Estimates, from a fitted model

For each compound: ML-estimated melting point [K]; ML-estimated formation enthalpy per atom [eV/atom]; ML-estimated thermal conductivity [W/(cm K)]; ML-estimated linear coefficient of thermal expansion [×10⁻⁶ K⁻¹]; ML-estimated bulk modulus [gigapascals]
Cs3Gd2Br9 is 1032 -2.20 0.0054 30 15.3
Tb2Ti2S7 is 1539 -1.86 0.0096 14 88
MoBr2 is 772 -0.74 0.0174 25 14.6
Sc2Zn is 1395 -0.35 0.152 13 70
Br3OV is 392 -1.22 0.0089 28 10.9
Ag3BiS3 is 840 -0.21 0.00284 16 32.2
PrBr2 is 1071 -2.00 0.0119 24 21.3
RuTe4 is 1132 -0.24 0.0394 12 53
Na6CdF8 is 1098 -2.84 0.0324 30 45.5
DyCd2 [P6/mmm] is 1377 -0.39 0.247 16 62
CrSGe is 1222 -0.51 0.0376 13 92
DyNi2Sn is 1578 -0.58 0.122 14 114
La5Ag3 is 1019 -0.23 0.055 14 41.4
GaGePt is 996 -0.49 0.171 12 142
Y5In3 is 1623 -0.54 0.0190 14 57
Tl2Ge(InSe3)2 [P-3] is 888 -0.51 0.00468 13 23.1
Eu26Sn9Os8 [P4/mbm] is 1281 -0.49 0.0113 18 41.7
Pd3In2S2 [I2_13] is 1076 -0.58 0.113 15 88